Estimates, from a fitted model

For each compound: ML-estimated Debye temperature [K]; ML-estimated average volume per atom [Å³]; ML-estimated enthalpy of formation from the elements [eV/atom]; ML-estimated melting point T_m [kelvin]; ML-estimated linear thermal expansion coefficient [10⁻⁶/K]
GaBi3Pd: 132, 26, -0.21, 604, 16.2
Li0.62Mg0.38 (Fm-3m): 341, 22, -0.05, 586, 39.1
Zn4HgTeSe2S2: 237, 23, -0.72, 1401, 7.0
SrCu2: 222, 21, -0.06, 958, 19.7
Ba2.99Y0.01Sb2 (P-3m1): 158, 42, -1.18, 1572, 17.7
ScPdSe: 245, 18.2, -1.22, 1666, 14.9
Cr1.96Fe0.04GeC: 476, 11.3, -0.14, 1618, 11.5
Y5Ni (Cmmm): 222, 29, -0.20, 1150, 12.9
FeBS: 574, 11.2, -0.44, 1405, 10.0
TiCu2Ge: 327, 13.5, -0.33, 1354, 14.4
Ca0.34Pd0.66Pb3: 135, 27, -0.24, 719, 21.2
ErCuSb2: 210, 22, -0.65, 1367, 14.8
SrY2: 191, 40, 0.00, 1197, 15.1
BaPdIrO6: 285, 15.0, -1.24, 1375, 8.5
Ba2SO: 223, 27, -2.63, 1951, 14.7
TbIr2Ge2: 265, 17.4, -0.81, 2022, 9.9
LuCo2Sn: 322, 15.9, -0.44, 1661, 12.1
K6NbSi11: 308, 25, -0.16, 1096, 22.9
LuCo0.0068Si3.13Ni0.6732: 473, 16.2, -0.56, 1572, 10.7
Hf9TiSiGe3C6: 432, 14.7, -0.94, 2624, 7.8
SrGa0.7Al0.3Ge: 275, 25, -0.55, 1261, 16.1
Sm2TeSe (P6_3/mmc): 219, 28, -1.90, 2114, 14.4
HgP6V6: 467, 14.5, -0.73, 1626, 10.4
Mn3Sn2S6: 260, 21, -0.78, 1215, 13.0
Al6InSn6: 245, 24, 0.01, 606, 14.4
EuAl4Ru2: 351, 16.8, -0.62, 1658, 10.4
Cs2Cr3As3: 183, 26, -0.40, 1296, 21.1
GdRhSi: 285, 18.3, -1.05, 1893, 10.8
LaIn2: 218, 28, -0.58, 1544, 15.0
Au0.1Ta4.67Te4: 183, 24, -0.34, 1779, 11.6
CdInCuS3 (F-43m): 240, 22, -0.66, 1282, 7.5
Tl5Ge3: 113, 26, 0.08, 493, 22.4